Approximate values from a learned model for known or invented materials:

- a-Hf0.51La0.49Ox: ML-r2SCAN+rVV10 (remark: a learned potential made the glass) density 7.7 g/cm³
- monoclinic Cu3GeO5(001) slab in P2/c, monoclinic: ML-r²SCAN ionization energy 6.1 eV